Fm$\bar{3}$m HfO$_{2}$(110) deposited on Cmc2$_{1}$ Ge$_{2}$ON$_{2}$(110)
functional: ML-r2SCAN+rVV10 with HSE06 band edges
valence band offset (film relative to the substrate): -0.48 eV

I4$_{1}$/a BaWO$_{4}$(001) deposited on P$\bar{3}$m1 AgScSe$_{2}$(10$\bar{1}$4)
functional: ML-r2SCAN+rVV10 with HSE06 band edges
valence band offset (film relative to the substrate): -3.81 eV

P$\bar{4}$m2 AlInP$_{2}$(112) [zincblende (110)] deposited on P$\bar{4}$m2 InGaAs$_{2}$(100) [zincblende (110)]
functional: ML-r2SCAN+rVV10 with HSE06 band edges
valence band offset (film relative to the substrate): -0.74 eV

R$\bar{3}$m Sb$_{2}$Te$_{3}$(0001) deposited on I4/mmm PbF$_{4}$(001)
functional: ML-r2SCAN+rVV10 with HSE06 band edges
valence band offset (film relative to the substrate): 3.70 eV

Pnnm CaCl2(010) on R-3m KDyS2(10-14)
functional: ML-r2SCAN+rVV10 with HSE06 band edges
remark: 4f levels left out
valence band offset (film relative to the substrate): -2.05 eV

Fm$\bar{3}$m Li$_{2}$O(111) deposited on P2$_{1}$/m ZrSe$_{3}$(001)
functional: ML-r2SCAN+rVV10 with HSE06 band edges
valence band offset (film relative to the substrate): -0.27 eV

R$\bar{3}$m CuGaO$_{2}$(01$\bar{1}$2) deposited on R$\bar{3}$m KDyS$_{2}$(0001), coincidence cell 3
functional: ML-r2SCAN+rVV10 with HSE06 band edges
remark: 4f levels left out
valence band offset (film relative to the substrate): -2.09 eV

P$\bar{3}$m1 CaMg$_{2}$Bi$_{2}$(0001) deposited on R$\bar{3}$c CaCO$_{3}$(0001)
functional: ML-r2SCAN+rVV10 with HSE06 band edges
valence band offset (film relative to the substrate): 5.12 eV

Pnma CuSbS$_{2}$(001) deposited on R$\bar{3}$m Sb$_{2}$Te$_{2}$Se(0001)
functional: ML-r2SCAN+rVV10 with HSE06 band edges
valence band offset (film relative to the substrate): -0.74 eV

R$\bar{3}$ ZnGeO$_{3}$(0001) deposited on R$\bar{3}$m RbHoSe$_{2}$(10$\bar{1}$4)
functional: ML-r2SCAN+rVV10 with HSE06 band edges
remark: 4f levels left out
valence band offset (film relative to the substrate): -2.59 eV

Pa-3 PtAs2(110) on F-43m AlP(110)
functional: ML-r2SCAN+rVV10 with HSE06 band edges
valence band offset (film relative to the substrate): 0.88 eV

P-4m2 Si3Ge(112) [diamond structure (110)] on C2/c Ta2O5(100)
functional: ML-r2SCAN+rVV10 with HSE06 band edges
valence band offset (film relative to the substrate): 3.96 eV